Task: estimate the ML-DFT-r2SCAN result for USb3P4O16 [Pa-3].
Answer: predicted E_gap 1.41 eV

Task: estimate the ML-r²SCAN with HSE06 band edges result for MgY/Ge(111) (remark: this method failed a lab check).
Answer: electron injection barrier 0.43 eV

Q: What does ML-r²SCAN with HSE06 band edges give for MgCu2/3C-SiC(110) (remark: this method failed a lab check)?
A: The electron injection barrier is 0.75 eV.

Task: estimate the ML-HSE06 + spin-orbit coupling result for the AlSb0.8125P0.1875–In0.5Ga0.5As0.4375Sb0.5625 heterointerface, coherently strained to (001)-oriented GaSb (remark: this method failed a lab check).
Answer: barrier height for holes going from AlP0.1875Sb0.8125 to In0.5Ga0.5As0.4375Sb0.5625 -0.31 eV

Task: estimate the ML-r²SCAN+rVV10 result for the (111) AuCu4Pd15 surface [P4/mmm].
Answer: E_vac − E_F 5.10 eV

Task: estimate the ML-r²SCAN+rVV10 result for MgCs2Br4 [P2_1/c].
Answer: hole effective mass 5.4 m_e

Task: estimate the ML-DFT-r2SCAN result for Hf4CuSi4 on InGaAs2(001).
Answer: γ_int 0.47 J/m²

Q: What does ML-HSE06 + spin-orbit coupling give for the InP–In0.25Al0.4375Ga0.3125As0.25P0.3125Sb0.4375 heterointerface, coherently strained to (110)-oriented InP (remark: this method failed a lab check)?
A: The barrier height for holes going from InP to In0.25Al0.4375Ga0.3125As0.25P0.3125Sb0.4375 is -0.56 eV.

Q: What does ML-DFT-r2SCAN give for Zr/GaAs(001)?
A: The γ_int is -1.73 J/m².

Task: estimate the ML-DFT-r2SCAN result for Au5Sn on 6H-SiC(0001).
Answer: γ_int 1.15 J/m²

Task: estimate the ML-r²SCAN+rVV10 result for the (116) Ru2Cr3 surface [I4/mmm].
Answer: E_vac − E_F 4.25 eV

Task: estimate the ML-r²SCAN+rVV10 with HSE06 band edges result for a Nb5Te4(110) contact to V2O5(001) (remark: this method failed a lab check).
Answer: electron injection barrier 0.33 eV

Task: estimate the ML-HSE06 on a learned potential's paths result for antimony hopping between interstitial positions in AlIn2Sb3 [I-4m2] (path: the easiest).
Answer: migration barrier E_m 0.38 eV

Task: estimate the ML-r²SCAN with hybrid band edges result for amorphous Mg0.7Ta0.3O1.45 on 4H-SiC (remark: a learned potential made the glass; this method failed a lab check).
Answer: barrier height for electrons going from 4H-SiC to Mg0.7Ta0.3O1.45 0.51 eV

Q: What does ML-r²SCAN+rVV10 give for Bi2SiO5(100) deposited on SnO(001) (remark: this method failed a lab check)?
A: The work of separation (WoS) is 0.62 J/m².

Task: estimate the ML-DFT-r2SCAN result for the a-SiO2/a-HfO2 interface with Mg–W oxide interlayer (cation ratio 50:50) (remark: a learned potential made the glass; this method failed a lab check; the HfO2 is largely crystalline).
Answer: ΔVt -0.200 V

Q: What does ML-r²SCAN+rVV10 give for amorphous Bi39Se33Te28 (remark: a learned potential made the glass)?
A: The Young's modulus is 23.5 GPa.

Q: What does ML-DFT-r2SCAN give for Ga3Mg3Y2As2 [Cmmm]?
A: The bulk resistivity at room temperature is 37.8 micro-ohm cm.

Q: What does ML-r²SCAN with HSE06 band edges give for an iron atom occupying a calcium lattice site in dicalcium stannide (Ca2Sn) [Pnma] (defect formation energy minimized over growth conditions) (remark: further charges may be stable)?
A: The ΔH_f (E_F = E_VBM + E_g/2) is 1.66 eV.

Task: estimate the ML-DFT-r2SCAN result for La3Au2Ga9 [Immm].
Answer: intraband plasma frequency 3.37 eV

Task: estimate the ML-r²SCAN+D4 result for the (0001) surface of Y3O2 [R-3m].
Answer: E_surf 1.04 J/m²

Task: estimate the ML-DFT-r2SCAN result for Ge3WH7 [Fmm2].
Answer: electron band mass 0.75 m_e

Q: What does ML-HSE06 + spin-orbit coupling give for Zn0.875Mg0.125Se0.9375Te0.0625/In0.1875Al0.3125Ga0.5P on GaAs(001) (remark: this method failed a lab check)?
A: The barrier height for electrons going from Zn0.875Mg0.125Se0.9375Te0.0625 to In0.1875Al0.3125Ga0.5P is 0.04 eV.

Task: estimate the ML-DFT-r2SCAN result for Cd9Rh4Gd11 [Cmmm].
Answer: bulk elastic modulus 66 GPa

Task: estimate the ML-DFT-HSE06 result for Al2Mo3N6 [Cm].
Answer: predicted E_gap 1.02 eV

Q: What does ML-r²SCAN+rVV10 give for Fm-3m Pt(100) on F-43m ErAuSn(110), fit 2 (remark: this method failed a lab check)?
A: The work of separation (WoS) is 4.07 J/m².

Task: estimate the ML-DFT-r2SCAN result for AcScB2O6 [R-3].
Answer: electron band mass 2.62 m_e

Task: estimate the ML-DFT-r2SCAN result for Al4Pd2La3 [C2/m].
Answer: modulus of elasticity in shear 28.1 GPa

Q: What does ML-r²SCAN with hybrid band edges give for amorphous B0.6Ta0.4S1.9 on InAlAs2 (remark: a learned potential made the glass; this method failed a lab check)?
A: The barrier height for electrons going from InAlAs2 to B0.6Ta0.4S1.9 is 1.18 eV.

Q: What does ML-r²SCAN+rVV10 give for a-Sb0.42Se0.37S0.17Mo0.04 (remark: a learned potential made the glass)?
A: The formation energy per atom (E_form) is -0.20 eV per atom.

Task: estimate the ML-DFT-r2SCAN result for Al6Y3Ca3Si4 [P-31m].
Answer: bulk elastic modulus 67 GPa

Q: What does ML-DFT-r2SCAN give for W2Nb9Ti4S3 [P4mm]?
A: The modulus of elasticity in shear is 52 GPa.